A fitted model's guesses for known or invented materials (not first-principles results).

* MgAs4(100)/RbAgO(110) heterojunction: ML-r2SCAN+rVV10 with HSE06 band edges valence band offset of MgAs4 with respect to RbAgO 1.39 eV
* I4/mcm KN3(001) on Immm Li2PdO2(001): ML-r2SCAN+rVV10 with HSE06 band edges valence band offset of KN3 with respect to Li2PdO2 -1.47 eV
* Ba2PdF6(100)/Ba3P4(110) heterojunction: ML-r2SCAN+rVV10 with HSE06 band edges valence band offset of Ba2PdF6 with respect to Ba3P4 -2.86 eV
* PbS(110)/GdGaO3(001) heterojunction, lattice match 3: ML-r2SCAN+rVV10 with HSE06 band edges (remark: 4f levels left out) valence band offset of PbS with respect to GdGaO3 2.56 eV
* Fm-3m CaSe(100) on Pnma Sb2Se3(100): ML-r2SCAN+rVV10 with HSE06 band edges valence band offset of CaSe with respect to Sb2Se3 0.29 eV
* InN(11-20)/GaSb(110) heterojunction: ML-r2SCAN+rVV10 with HSE06 band edges valence band offset of InN with respect to GaSb -1.31 eV
* Fm-3m NaCl(110) on Cmc21 Zn2PN3(100): ML-r2SCAN+rVV10 with HSE06 band edges valence band offset of NaCl with respect to Zn2PN3 -2.27 eV
* SrZnO2(001)/CeO2(111) heterojunction: ML-r2SCAN+rVV10 with HSE06 band edges valence band offset of SrZnO2 with respect to CeO2 0.40 eV
* MgSb2O6(001)/MgWO4(010) heterojunction: ML-r2SCAN+rVV10 with HSE06 band edges valence band offset of MgSb2O6 with respect to MgWO4 0.73 eV
* Ba2SnO4(001)/Bi4O7(010) heterojunction: ML-r2SCAN+rVV10 with HSE06 band edges valence band offset of Ba2SnO4 with respect to Bi4O7 -0.30 eV
* NiF2(100)/tetragonal GeO2(110) heterojunction: ML-r2SCAN+rVV10 with HSE06 band edges valence band offset of NiF2 with respect to GeO2 -0.51 eV
* CaSO4(100)/MoO2(100) [I41/a] heterojunction: ML-r2SCAN+rVV10 with HSE06 band edges valence band offset of CaSO4 with respect to MoO2 -2.78 eV
* F-43m BP(110) on F-43m CdTe(100): ML-r2SCAN+rVV10 with HSE06 band edges valence band offset of BP with respect to CdTe -0.03 eV
* rhombohedral InSe(0001)/MgSb2O6(100) heterojunction: ML-r2SCAN+rVV10 with HSE06 band edges valence band offset of InSe with respect to MgSb2O6 3.30 eV
* hexagonal BN(0001)/NaGdS2(0001) [R-3m] heterojunction: ML-r2SCAN+rVV10 with HSE06 band edges (remark: 4f levels left out) valence band offset of BN with respect to NaGdS2 -2.85 eV
* AuBr(001)/Ge(110) heterojunction, lattice match 3: ML-r2SCAN+rVV10 with HSE06 band edges valence band offset of AuBr with respect to Ge -1.29 eV